Q: What does ML-DFT (r2SCAN) give for CaHgO2 [R-3m] (at 300 K)?
A: The median speed of heat-carrying phonons is 2.64 km/s.

Task: estimate the ML-r²SCAN+rVV10 result for orthorhombic ordered Mg5TeSe1.5S4.5 [Pnna] (at 300 K).
Answer: median speed of heat-carrying phonons 2.53 km/s

Task: estimate the ML-r²SCAN+U result for orthorhombic RaNiO2 [Cmcm] (at 300 K).
Answer: median speed of heat-carrying phonons 3.03 km/s

Task: estimate the ML-r²SCAN+rVV10 result for monoclinic P6N4O15 [Cc] (at 300 K).
Answer: median speed of heat-carrying phonons 2.48 km/s

Q: What does ML-r²SCAN+rVV10 give for rhombohedral MnNi2C6Se6N6 [R3] (at 300 K)?
A: The median speed of heat-carrying phonons is 1.93 km/s.

Task: estimate the ML-DFT (r2SCAN) result for monoclinic Ba2CaMgAl2F14 [C2/c] (at 300 K).
Answer: median speed of heat-carrying phonons 2.43 km/s

Task: estimate the ML-r²SCAN+rVV10 result for orthorhombic TiGeSeTe3 [Cmc2_1] (at 300 K).
Answer: median speed of heat-carrying phonons 1.70 km/s

Q: What does ML-r²SCAN+rVV10 give for monoclinic Ga6SbAsS6 [Cm] (at 300 K)?
A: The median speed of heat-carrying phonons is 2.27 km/s.

Q: What does ML-DFT (r2SCAN) give for rhombohedral HgAl4As4Se [R3m] (at 300 K)?
A: The median speed of heat-carrying phonons is 2.23 km/s.

Task: estimate the ML-r²SCAN+rVV10 result for hexagonal Mo2OS3 [P-6m2] (at 300 K).
Answer: median speed of heat-carrying phonons 3.88 km/s

Q: What does ML-DFT (r2SCAN) give for orthorhombic MgSb [Pbca] (at 300 K)?
A: The median speed of heat-carrying phonons is 1.95 km/s.

Task: estimate the ML-DFT (r2SCAN) result for orthorhombic Al4As2S9 [Pbam] (at 300 K).
Answer: median speed of heat-carrying phonons 2.74 km/s